Surrogate-model predictions

compound & space group & system & functional & remark & result \\
\hline
zircon-type ZrSiO₄ & - & Na in an interstitial position complexed with Ni in an interstitial position & surrogate HSE06 hybrid DFT & shallow levels aren't counted & (0/+1) donor level above the valence band 5.54 eV \\
monoclinic ZrO₂ & - & Fe-on-Zr substitution complexed with a Ni-on-Zr substitution & estimated HSE06 hybrid DFT & shallow levels aren't counted & (-2/-1) double acceptor level above the valence band 1.73 eV \\
wurtzite BeO & - & Se-on-O substitution complexed with a Se-on-O substitution & ML-predicted HSE06 hybrid DFT & shallow levels aren't counted & (+1/+2) double donor level above the valence band 1.82 eV \\
ZnTe & F-43m & Br on Te's site next to interstitial N & ML-estimated HSE06 hybrid DFT & shallow levels aren't counted & (0/+1) donor level above the valence band 0.02 eV \\
hexagonal GaN & - & Be-on-Ga substitution complexed with a Lu-on-Ga substitution & surrogate HSE06 hybrid DFT & shallow levels aren't counted & (-1/0) acceptor level above the valence band 0.54 eV \\
4H-SiC & P63mc & N on C's site next to Te on C's site & ML-estimated HSE06 hybrid DFT & shallow levels aren't counted & (+1/+3) transition level above the valence band 1.85 eV \\
c-Si & - & N at a substitutional site complexed with Fe in an interstitial position & estimated HSE06 hybrid DFT & shallow levels aren't counted & (-1/0) acceptor level above the valence band 1.1 eV \\
C & Fd3̄m, cubic & vanadium at a substitutional site complexed with F in an interstitial position & ML-predicted HSE06 hybrid DFT & shallow levels aren't counted & (-2/-1) double acceptor level above the valence band 4.95 eV \\
zinc blende GaAs & F4̄3m, cubic & Ta-on-Ga substitution complexed with a Zn-on-Ga substitution & ML-predicted HSE06 hybrid DFT & shallow levels aren't counted & (0/+1) donor level above the valence band 0.88 eV \\
Si₂N₂O & Cmc2₁, orthorhombic & C-on-O substitution complexed with a Hf-on-Si substitution & estimated HSE06 hybrid DFT & shallow levels aren't counted & (-2/-1) double acceptor level above the valence band 3.62 eV \\
rutile GeO2 & P42/mnm & vacancy of Ge next to interstitial Cu & ML-HSE06 hybrid DFT & shallow levels aren't counted & (-3/-2) triple acceptor level above the valence band 2.82 eV \\
hexagonal La₂O₃ & - & Be-on-La substitution complexed with a La-site vacancy & ML-HSE06 hybrid DFT & shallow levels aren't counted & (-4/-2) transition level above the valence band 1.82 eV \\
beta-Si₃N₄ & P6₃/m, hexagonal & Na-on-Si substitution complexed with C in an interstitial position & estimated HSE06 hybrid DFT & shallow levels aren't counted & (-4/-3) transition level above the valence band 5.42 eV \\
ferroelectric orthorhombic HfO₂ & - & Ti-on-Hf substitution complexed with H in an interstitial position & ML-HSE06 hybrid DFT & shallow levels aren't counted & (+1/+2) double donor level above the valence band 0.44 eV \\
3C-GaP & - & Te-on-P substitution complexed with Be in an interstitial position & ML-HSE06 hybrid DFT & shallow levels aren't counted & (+1/+3) transition level above the valence band 0.66 eV \\
h-BN & P63/mmc & Br on N's site next to Nb on B's site & surrogate HSE06 hybrid DFT & shallow levels aren't counted & (+2/+3) triple donor level above the valence band 0.87 eV \\
tetragonal SrTiO₃ & I4/mcm, tetragonal & Se-on-O substitution complexed with a Si-on-Sr substitution & ML-estimated HSE06 hybrid DFT & shallow levels aren't counted & (+4/+6) transition level above the valence band 0.89 eV \\
ordered Hf₀.₅Zr₀.₅O₂ & Pc, monoclinic & La-on-Zr substitution complexed with a Zr-site vacancy, chemically ordered alloy & ML-estimated HSE06 hybrid DFT & shallow levels aren't counted & (-5/-3) transition level above the valence band 2.26 eV \\
2H-MoS₂ & - & F-on-S substitution complexed with Be in an interstitial position & ML-HSE06 hybrid DFT & shallow levels aren't counted & (0/+1) donor level above the valence band 1.25 eV \\
diamond-cubic Ge & - & Cr in an interstitial position complexed with N in an interstitial position & ML-HSE06 hybrid DFT & shallow levels aren't counted & (0/+1) donor level above the valence band 0.58 eV \\
α-Al2O3 & R-3c & Si on Al's site next to interstitial Cu & ML-estimated HSE06 hybrid DFT & shallow levels aren't counted & (+3/+4) transition level above the valence band 0.43 eV \\
bixbyite In₂O₃ & Ia3̄, cubic & F-on-O substitution complexed with a Na-on-In substitution & ML-HSE06 hybrid DFT & shallow levels aren't counted & (-1/0) acceptor level above the valence band 0.75 eV \\
wurtzite ZnO & P63mc & Ni on Zn's site next to a vacancy of O & surrogate HSE06 hybrid DFT & shallow levels aren't counted & (0/+2) transition level above the valence band 1.73 eV \\
CaF₂ & Fm3̄m, cubic & Mg-on-Ca substitution complexed with a Ti-on-Ca substitution & estimated HSE06 hybrid DFT & shallow levels aren't counted & (-1/0) acceptor level above the valence band 8.93 eV \\